Please note that all values here are machine-learned estimates of the indicated method's results, not actual calculations or measurements. Some random noise has been added.

The short answer is that the ML-estimated DFT-r2SCAN interfacial work of separation for the interface between Co(0001) and Sr-terminated SrHfO3(101) (orthorhombic perovskite type) containing boron impurities at 3.8e14 cm⁻² (remark: not checked against measurements) is 2.6 J/m^2.
What does ML-estimated DFT-r2SCAN give for the segregation energy (energy change on moving the dopant from inside the semiconductor to its most stable interface site) of a single zinc interstitial sitting between the TaSi2 (CrSi2 type) film and the Ge(111) surface (remark: an idealized interface)? about -1.48 eV.
Applied to interstitial silver held at a monovacancy with three Bi substituted in its first shell in diamond cubic Si (Fd-3m) (remark: all defects neutral), ML-estimated DFT-HSE06 gives the binding energy of the added interstitial as 2.0 eV.
Based on ML-estimated DFT-HSE06, the interstitial-to-cluster binding energy for hydrogen at an interstitial site bound to a single As3V defect in α-germanium (remark: all defects neutral) is estimated at 2.1 eV.
The short answer is that the ML-estimated DFT-r2SCAN segregation energy (energy change on moving the dopant from inside the semiconductor to its most stable interface site) for one chromium atom in an interstitial position at the plane of contact between Ir (fcc) and Ge(001) (remark: an idealized interface) is -3.06 eV.
As for the Cr_i defect placed at the Ni3Ge-on-Si(001) interface (remark: an idealized interface), the solute segregation energy (energy with the dopant at its preferred interface site less that with it in the semiconductor) with ML-estimated DFT-r2SCAN comes out at -2.04 eV.
The ML-estimated DFT-HSE06 number for the E_bind for neutral defects (> 0 is attractive) of interstitial N next to interstitial Ti in monoclinic ZrO2 (P21/c) is about 4.9 eV.
If ML-estimated r2SCAN+rVV10 is used for Cu(001) in contact with HfSiO4(101) (zircon type) across an interface containing 5.2 sulfur atoms per square nanometre (remark: this method failed a lab check: a work of adhesion's change between two substrates), the resulting relaxed interfacial work of separation is 0.75 J/m^2.
We report the ML-estimated DFT-r2SCAN work of separation for the In(101)/ZrO2(210) (polar orthorhombic hafnia structure) interface with 6.9 atoms of carbon per square nanometre (remark: not checked against measurements) as 0.3 J/m^2.
ML-estimated DFT-HSE06 interstitial-to-cluster binding energy for an interstitial sulfur atom held at a cluster of four Bi substituted next to a vacancy in Ge (remark: all defects neutral): 0.7 eV.
Turning to P on Sn's site next to interstitial Mo in alpha-SnO (P4/nmm), the ML-estimated DFT-HSE06 binding energy (positive if they attract) (between neutral defects) amounts to about 0.06 eV.
For the pairing energy (neutral defects, energy cost of separating the pair) for zinc at the silicon position complexed with an interstitial palladium atom in zinc-blende SiGe (ordered arrangement of the alloy atoms), the ML-estimated DFT-HSE06 value is 1.3 eV.
Note that the ML-estimated DFT-HSE06 binding energy (positive if they attract) (between neutral defects) for a Hf–Zn defect pair (Hfᵢ–Znᵢ) in β-silicon nitride (P6₃/m, #176) is 1.4 eV.
Note that the ML-estimated DFT-r2SCAN dopant segregation energy (positive if the dopant prefers the semiconductor interior to every interface site) for the C_Si substitutional defect at the SiGe(110) face beneath a layer of ZrPt3 (relaxed from COD 1522858) (remark: an idealized interface) is -0.1 eV.
